compound & method & remark & result \\
\hline
NaYS$_2$(10$\bar{1}$4) [R$\bar{3}$m] on a TiNiSn(100) [F$\bar{4}$3m] substrate, lattice match 3 & ML-r2SCAN+rVV10 with HSE06 band edges & - & band offset VBM(NaYS$_2$) − VBM(TiNiSn) -2.21 eV \\
BaTe(100) [Fm$\bar{3}$m] on an InS(101) [Pnnm] substrate & ML-r2SCAN+rVV10 with HSE06 band edges & - & band offset VBM(BaTe) − VBM(InS) 0.17 eV \\
R-3m YOF(0001) on Pmn21 Cu2ZnSiS4(110) & ML-r2SCAN+rVV10 with HSE06 band edges & - & band offset VBM(YOF) − VBM(Cu$_2$ZnSiS$_4$) -2.38 eV \\
Fm-3m NaCl(100) on F-43m AlSb(110) & ML-r2SCAN+rVV10 with HSE06 band edges & - & band offset VBM(NaCl) − VBM(AlSb) -4.09 eV \\
Ba$_2$ZrS$_4$(001) [I4/mmm] on a BaH$_2$(011) [Pnma] substrate & ML-r2SCAN+rVV10 with HSE06 band edges & - & band offset VBM(Ba$_2$ZrS$_4$) − VBM(BaH$_2$) 0.24 eV \\
P-3m1 Pr2O2S(0001) on Pm-3m CsAu(110) & ML-r2SCAN+rVV10 with HSE06 band edges & 4f levels left out & band offset VBM(Pr$_2$O$_2$S) − VBM(CsAu) -1.47 eV \\
P63/m AcBr3(10-10) on Pm-3m BaZrO3(100) & ML-r2SCAN+rVV10 with HSE06 band edges & - & band offset VBM(AcBr$_3$) − VBM(BaZrO$_3$) -0.26 eV \\
NaF(100) [Fm$\bar{3}$m] on an Al$_2$O$_3$(100) [C2/m] substrate & ML-r2SCAN+rVV10 with HSE06 band edges & - & band offset VBM(NaF) − VBM(Al$_2$O$_3$) -2.25 eV \\
Ge$_2$Sb$_2$Te$_5$(0001) [P$\bar{3}$m1] on a NiBr$_2$(0001) [R$\bar{3}$m] substrate & ML-r2SCAN+rVV10 with HSE06 band edges & - & band offset VBM(Ge$_2$Sb$_2$Te$_5$) − VBM(NiBr$_2$) 2.27 eV \\
PbTiO$_3$(100) [Pm$\bar{3}$m] on a Ge$_3$N$_4$(10$\bar{1}$0) [P31c] substrate & ML-r2SCAN+rVV10 with HSE06 band edges & - & band offset VBM(PbTiO$_3$) − VBM(Ge$_3$N$_4$) -0.45 eV \\
Sc$_2$O$_3$(110) [Ia$\bar{3}$] on a GeTe(110) [Fm$\bar{3}$m] substrate & ML-r2SCAN+rVV10 with HSE06 band edges & - & band offset VBM(Sc$_2$O$_3$) − VBM(GeTe) -3.72 eV \\
ThCu$_2$P$_2$(0001) [P$\bar{3}$m1] on a SrTiN$_2$(001) [P4/nmm] substrate & ML-r2SCAN+rVV10 with HSE06 band edges & - & band offset VBM(ThCu$_2$P$_2$) − VBM(SrTiN$_2$) 0.34 eV \\
BaTiO$_3$(11$\bar{2}$0) [R3m] on a BaZnOS(110) [Cmcm] substrate & ML-r2SCAN+rVV10 with HSE06 band edges & - & band offset VBM(BaTiO$_3$) − VBM(BaZnOS) -1.94 eV \\
F-43m InSb(110) on Pnma LaFeO3(100) & ML-r2SCAN+rVV10 with HSE06 band edges & - & band offset VBM(InSb) − VBM(LaFeO$_3$) 2.50 eV \\
BeSiN$_2$(100) [Pna2$_1$] on a MgS(100) [Fm$\bar{3}$m] substrate & ML-r2SCAN+rVV10 with HSE06 band edges & - & band offset VBM(BeSiN$_2$) − VBM(MgS) -0.62 eV \\
SnSe$_2$(0001) [P$\bar{3}$m1] on a GeO$_2$(10$\bar{1}$0) [P3$_1$21] substrate & ML-r2SCAN+rVV10 with HSE06 band edges & - & band offset VBM(SnSe$_2$) − VBM(GeO$_2$) 2.82 eV \\